ML estimates for real and hypothetical materials (not simulated directly)

According to ML-DFT (r2SCAN), Co6Ag8Ge3Au16 [P-1] has a Drude plasma frequency of 3.71 eV. According to ML-DFT (r2SCAN), Ba2Al4GaIrRh4 [Pm] has a Drude plasma frequency of 3.41 eV. According to ML-DFT (r2SCAN), Cr2Si [I4/mcm] has a Drude plasma frequency of 2.43 eV. At the ML-r2SCAN+rVV10 level, BaRhAgTe2 [P4/nmm] shows a Drude plasma frequency of 2.97 eV.